{"formula": "La3NdO6", "sg": "Ia-3", "case": "(111)-oriented surface, from the bulk band edges", "xc": "ML-HSE", "remark": "4f levels left out", "valence band maximum below the vacuum level [eV]": 5.90}
{"formula": "HfO(PO4)", "sg": "P4/n", "case": "(001)-oriented surface, from the bulk band edges", "xc": "ML-HSE", "valence band maximum below the vacuum level [eV]": 9.66}
{"formula": "CuInTeS", "sg": "Cc", "case": "(010) surface, from the bulk band edges", "xc": "ML-r2SCAN+rVV10", "valence band maximum below the vacuum level [eV]": 4.96}
{"formula": "FeSb2S4", "sg": "Pnma", "case": "(210)-oriented surface, from the bulk band edges", "xc": "ML-HSE", "valence band maximum below the vacuum level [eV]": 5.59}
{"formula": "C22H34O4", "sg": "P-1", "case": "(-112)-oriented surface, from the bulk band edges", "xc": "ML-HSE", "valence band maximum below the vacuum level [eV]": 5.87}
{"formula": "Mg4SnS5", "sg": "I-4m2", "case": "(001)-oriented surface, from the bulk band edges", "xc": "ML-HSE", "valence band maximum below the vacuum level [eV]": 4.99}
{"formula": "C14H10Li2O6", "sg": "P2_1/c", "case": "(102)-oriented surface, from the bulk band edges", "xc": "ML-HSE", "valence band maximum below the vacuum level [eV]": 6.27}
{"formula": "Ba2CaB6O12", "sg": "R-3c", "case": "(11-20)-oriented surface, from the bulk band edges", "xc": "ML-HSE", "valence band maximum below the vacuum level [eV]": 7.32}